Surrogate-model predictions for known or invented materials (not first-principles results).

ML-r2SCAN meta-GGA gives Cu$_8$Ge(1 1 4) surface (I4/mmm, No. 139) a WF of 4.85 eV. ML-r2SCAN meta-GGA gives ZnAlNOF$_6$ (P2$_1$, No. 4) a conduction-band effective mass of 20.0 m0. ML-r2SCAN with HSE06 band edges gives HfOs on O-terminated diamond(111) (remark: this method failed a lab check) an E$_c$ − E$_F$ at the interface of 3.84 eV. ML-r2SCAN+rVV10 predicts that monolayer MoSi2N4 on Ca2N has an unrelaxed work of adhesion of 0.88 J/m^2.